Estimates, from a fitted model

# ML-estimated electrical resistivity ρ [μΩ cm]; ML-estimated Young's modulus [GPa]; ML-estimated volume per atom [Å³/atom]; ML-estimated formation enthalpy [eV/atom]; ML-estimated room-temperature thermal conductivity [W/(cm K)]
Sc3YS2: 74, 121, 21, -1.53, 0.12
IrCu: 16.2, 255, 13.1, 0.07, 0.50
Nb2BaP2: 89, 132, 22, -0.99, 0.12
Na6Cd16Mn7: 64, 54, 22, -0.03, 0.13
Ce3C2: 193, 62, 22, -0.45, 0.029
Pb2Zn4Y3: 49.9, 112, 22, -0.53, 0.17
ZrFe: 22.8, 171, 16.3, -0.19, 0.46
Ti4NiYGe2: 135, 161, 17.3, -0.66, 0.061
Ta3Ir: 40.0, 334, 16.8, -0.47, 0.26
MnCo3N: 123, 207, 10.7, -0.15, 0.10
CrNiB (Pnma): 94, 348, 9.2, -0.31, 0.12
PdFeHo3: 189, 63, 23, -0.43, 0.011
CoFeBaP2 (I4/mmm): 72, 139, 18.2, -0.84, 0.078
Mo3AlC2 (P63/mmc): 91, 289, 12.0, -0.23, 0.16
Cr2GdGe2: 146, 119, 17.7, -0.50, 0.070
TbNiGa4Ge2: 44.5, 114, 18.1, -0.47, 0.19
CRe2PrSi2: 80, 260, 15.8, -0.49, 0.14
SrTi0.15V0.85O3: 198, 202, 11.6, -3.04, 0.023
Mn0.25Ti0.75B1.97: 25.7, 525, 8.4, -0.87, 0.51
La2As: 217, 85, 29, -1.15, 0.052
Rh2ErB2N: 79, 198, 11.9, -0.83, 0.16
EuRu2As1.58P0.42: 96, 125, 18.4, -0.82, 0.11
Ni2HoB2N: 43.2, 234, 10.6, -0.78, 0.22
Te2Cu3: 126, 59, 19.9, -0.13, 0.059
NiMnSrAs2: 111, 78, 19.7, -0.73, 0.08
Rh2NaB2C: 57, 155, 11.9, -0.28, 0.21
Ir3Ni2Fe: 20.9, 313, 12.9, -0.06, 0.39
Cr1.11Fe0.89As: 260, 160, 13.1, -0.23, 0.037
Ni9Mg3La2N7: 60, 193, 12.0, -0.56, 0.11
RhCa4Ge: 57, 52, 28, -0.54, 0.018
IrHf3C2: 52, 309, 14.3, -1.01, 0.22
Rh3CrCa: 59, 165, 16.2, -0.27, 0.16